Rough figures, taken from calculations and perturbed at random.

Approximate r2SCAN minimum energy found with respect to the nearest pair for charge 0 and defect–defect distance 4.5 Å for the complex formed by Mg at the Ga position and Sn at the Ga position in wurtzite GaN: about 0.20 eV.
For reference, the approximate r²SCAN+rVV10 rigid work of separation for monolayer WSSe (S side down) on RuO2(110) is about 0.41 J/m^2.
With the approximate r2SCAN functional, the three-dimensional diffusion barrier (upper limit) for Niᵢ migration in zircon-type HfSiO₄ (I4₁/amd, tetragonal, q=+2, unpaired electrons: 2) works out to about 2.7 eV.
Our approximate r²SCAN+rVV10 with HSE06 band edges estimate of the p-type Schottky barrier height for tetragonal Cu₂ZnGeSe₄(101) contacted by hexagonal Ta₃AlC₂(0001) (remark: this method failed a lab check: a barrier's change between two metals on one substrate) is about 1.2 eV.
For the electron injection barrier shift for Ga substituting for Si in atomic plane 3 of the interface between amorphous Ni₀.₅₀(Si,Ge)0.50 and Si₀.₅Ge₀.₅ (site 1, coordinated by 2 Ge and 2 Si, sample 1), the approximate r²SCAN (Ansatz, on VASP's structure) value is 0.32 eV.
The short answer is that the approximate r²SCAN+rVV10 with HSE06 band edges valence band offset of MoSi₂N₄ with respect to WS₂ for WS2 on MoSi2N4 (remark: this method failed a lab check: barrier for holes) is -0.69 eV.
